ML estimates for known or invented materials (not calculations)

When glassy Ge₄Se₅₀Si₄₆ is calculated with ML-r2SCAN+rVV10 (remark: a learned potential made the glass), the formation energy is -0.22 eV/atom.
We ran ML-r2SCAN meta-GGA on the (311) surface of LaMgTiN3 (Fddd) and found that its surface energy is 1.30 J/m2.
When glassy Ge₁₉S₇Te₇₄ is calculated with ML-r2SCAN+D3 (remark: a learned potential made the glass), the formation energy is 0.05 eV/atom.
When the orthorhombic Ag₂O₃(010)/orthorhombic InS(010) interface, fit 4 is calculated with ML-r2SCAN+rVV10 with HSE06 band edges, the valence offset (film less substrate) is -0.98 eV.
We ran ML-r2SCAN meta-GGA on Ba₅NiAg (C2/c) and found that its shear modulus is 5.9 GPa.
When O solute in Cu at 700 K is calculated with ML-r2SCAN meta-GGA, the free energy of segregation to grain boundaries is -0.82 eV.
We ran ML-BEEF-vdW, on RPBE's structures on a (101̄1) slab of BaPd₃ (R3̄m) and found that its adsorption energy of H by BEEF-vdW is -0.56 eV.
When a Si-for-Al substitution (Si_Al) in ordered In₀.₅Al₀.₅N (P1) is calculated with an ML model of the study of a defect (r2SCAN+rVV10, against HSE06's band edges) (remark: further charges may be stable), the defect's formation energy in mid-gap, under the growth that favours it is -0.79 eV.
When the (121) surface of Th5AsS4 (Immm) is calculated with ML-r2SCAN meta-GGA, the surface energy is 0.88 J/m2.
We ran ML-r2SCAN+rVV10 on BaAl₂MgO₅ (Immm) and found that its formation energy is -3.25 eV/atom.
We ran ML-r2SCAN+rVV10 on glassy Bi₀.₉Y₀.₁O₁.₅ (remark: a learned potential made the glass) and found that its formation energy is -1.51 eV/atom.
We ran ML-r2SCAN+rVV10 on a (1 1 0) slab of Ra₃SnO (Pm3̄m) and found that its work function is 1.81 eV.